# Values estimated by a neural network for known or invented materials (not calculations)

We ran ML-r2SCAN+rVV10 on P2/c InTaO4(110) on Fd-3m C(100), fit 3 (remark: this method failed a lab check) and found that its work of separation is 2.5 J/m².
When an orthorhombic MoP2(010)/trigonal BaMg2As2(0001) junction is calculated with ML-r2SCAN+rVV10 (remark: this method failed a lab check), the work of separation is 0.8 J/m².
When Fd-3m PrPt2(110) on C2/m Ca3V2O8(11-2) is calculated with ML-r2SCAN+rVV10 (remark: this method failed a lab check), the work of separation is 1.6 J/m².
We ran ML-r2SCAN+rVV10 on a rhombohedral MgTiO3(01-12)/bixbyite Gd2O3(110) junction, fit 2 (remark: this method failed a lab check) and found that its work of separation is 1.9 J/m².
We ran ML-r2SCAN+rVV10 on a rhombohedral NiBr2(0001)/hexagonal AlN(11-20) junction (remark: this method failed a lab check) and found that its work of separation is 0.3 J/m².
When a CuAu-I-type MnPt(001)/rhombohedral MgPdF6(21-3-2) junction is calculated with ML-r2SCAN+rVV10 (remark: this method failed a lab check), the work of separation is 4.4 J/m².
When an α-CaF2(111)/cubic CaTe(100) junction is calculated with ML-r2SCAN+rVV10 (remark: this method failed a lab check), the work of separation is 0.4 J/m².
We ran ML-r2SCAN+rVV10 on a cubic KMgF3(110)/cubic LaAlO3(110) junction, fit 2 (remark: this method failed a lab check) and found that its work of separation is 2.5 J/m².
We ran ML-r2SCAN+rVV10 on a trigonal NiTe2(0001)/defect chalcopyrite ZnAl2Se4(100) junction (remark: this method failed a lab check) and found that its work of separation is 0.2 J/m².
We ran ML-r2SCAN+rVV10 on Fm-3m Cu(111) on P-3m1 SrMg2Bi2(0001) (remark: this method failed a lab check) and found that its work of separation is 1.5 J/m².
We ran ML-r2SCAN+rVV10 on a tetragonal K2PtCl4(001)/orthorhombic Ta3I7(001) junction (remark: this method failed a lab check) and found that its work of separation is 0.1 J/m².
We ran ML-r2SCAN+rVV10 on a hexagonal Zn(10-10)/rhombohedral RbSmSe2(0001) junction (remark: this method failed a lab check) and found that its work of separation is 0.3 J/m².
When a rhombohedral Ba3W2O9(11-20)/TiO2(100) (P42/mnm) junction is calculated with ML-r2SCAN+rVV10 (remark: this method failed a lab check), the work of separation is 0.6 J/m².
When a cubic Ar(110)/polar orthorhombic ZrO2(100) junction is calculated with ML-r2SCAN+rVV10 (remark: this method failed a lab check), the work of separation is 0.2 J/m².
We ran ML-r2SCAN+rVV10 on a tetragonal LiOH(001)/hexagonal NbN(10-10) junction (remark: this method failed a lab check) and found that its work of separation is 0.4 J/m².
We ran ML-r2SCAN+rVV10 on a rhombohedral Sr2NBr(10-11)/cubic BaSe(100) junction (remark: this method failed a lab check) and found that its work of separation is 0.4 J/m².